Surrogate-model predictions

* diamond-cubic Ge, one O atom in place of a host Ge atom paired with C on the Ge sublattice at nearest-neighbour distance: ML-HSE06 binding energy (attraction positive) for C_Ge(0) + O_Ge(-1) → C_Ge–O_Ge(-1) 0.86 eV
* rutile SnO2, one Mn atom in an interstitial position paired with Ta at a site normally held by Sn at nearest-neighbour distance: ML-estimated HSE06 (remark: shallow levels aren't counted) transition level above valence band (+4/+3) 0.94 eV
* ZrO2, N atom at an interstitial site [-1], tetragonal: surrogate r2SCAN migration energy 1.11 eV
* fluorite CaF2, nearest-neighbor pair of an O atom occupying a F site and Li substituting for Ca: ML-estimated HSE06 (remark: shallow levels aren't counted) transition level above valence band (+1/0) 1.71 eV
* anatase TiO2 (I41/amd), Cu_i defect directly beside the Re_Ti substitutional defect: ML-estimated HSE06 neutral complex dissociation energy 0.25 eV
* zinc-blende GaAs, Al on Ga's site next to Mg on Ga's site: ML-predicted HSE06 binding energy for all-neutral constituents -0.01 eV
* HfZrO4 (Pc), As_Hf-Ta_Hf complex, an ordered alloy: ML-HSE06 binding energy with the Fermi level at the host's own trapped hole's level 0.17 eV
* 2H-MoS2 (P63/mmc), Zn substituting for Mo paired with Sn at a site normally held by Mo at nearest-neighbour distance: estimated HSE06 (remark: shallow levels aren't counted) transition level above valence band (-2/-3) 1.25 eV
* C (Fd-3m), Ga substituting for C as a nearest neighbour of a single Ag atom replacing C: ML-HSE06 (remark: shallow levels aren't counted) CBM-referenced depth of ε(+2/+1) 4.96 eV
* bixbyite In2O3, Ca_In-Si_In complex: ML-estimated HSE06 defect-pair binding energy for Ca_In(0) + Si_In(+1) → Ca_In–Si_In(+1) 0.76 eV
* zinc-blende InP, interstitial Cr paired with substitutional Sn on the In site at nearest-neighbour distance: estimated HSE06 binding energy of the complex formed via Sn_In(+1) + Cr_i(0) → Sn_In–Cr_i(+1) 0.12 eV
* rock-salt MgO, complex of one Be atom in an interstitial position and a single N interstitial at nearest-neighbour separation: estimated HSE06 (remark: shallow levels aren't counted) transition level for +2/+1 relative to the VBM 1.54 eV
* ceria (CeO2) (Fm-3m), substitutional F on the O site and substitutional La on the Ce site side by side: ML-HSE06 binding energy (positive if they attract) (between neutral defects) 3.25 eV
* alpha-quartz SiO2 (P3221), interstitial C next to interstitial O: surrogate HSE06 Fermi-level-dependent binding energy at the conduction band's bottom -1.66 eV
* β-Ga2O3, substitutional Li on the Ga site as a nearest neighbour of substitutional Na on the Ga site: ML-predicted HSE06 (remark: shallow levels aren't counted) -1/-2 level, VBM-referenced 2.16 eV
* zinc-blende SiGe (F-43m), nearest-neighbour configuration of an interstitial Mn atom and As on the Si sublattice, an ordered alloy: ML-predicted HSE06 (remark: shallow levels aren't counted) +1/0 charge-state transition energy above the VBM 0.85 eV